K and Li on each other's sites in monoclinic potassium lithium sulfide (KLiS4) in C2/c, monoclinic (charge: 0) was studied in ML-r2SCAN+rVV10, where its antisite pair formation energy (nearby sites) equals 1.0 eV.

Within ML-r2SCAN meta-GGA, Ca and Ti on each other's sites in monoclinic calcium titanium technetium oxide (Ca2TiTcO6) in P21/c, monoclinic (charge: 0) is found to have an antisite pair formation energy (nearby sites) of 2.4 eV.